Values estimated by a neural network (not first-principles results)

compound & space group & system & functional & upper cut-off frequency enclosing 90% of the integrated spectral thermal conductivity κ(ω) [cm-1] \\
\hline
BaAu$_{2}$BiSeO$_{3}$ & P1 & T = 300 K & ML-r2SCAN+rVV10 & 125 \\
BaVSe$_{4}$ & Pc & T = 300 K & ML-r2SCAN+rVV10 & 98 \\
Zn$_{3}$InFeO$_{6}$ & R3m & T = 300 K & ML-DFT-r2SCAN & 169 \\
Ag6MoO6 & R-3 & at 300 K & ML-DFT-r2SCAN & 253 \\
CsGaSiO$_{4}$ & I$\bar{4}$ & T = 300 K & ML-DFT-r2SCAN & 285 \\
NaAsS$_{3}$ & Pnma & T = 300 K & ML-r2SCAN+rVV10 & 130 \\
PbCa$_{5}$O$_{6}$ & C2/m & T = 300 K & ML-DFT-r2SCAN & 291 \\
BaGa$_{2}$SiS$_{4}$ & I222 & T = 300 K & ML-r2SCAN+rVV10 & 129 \\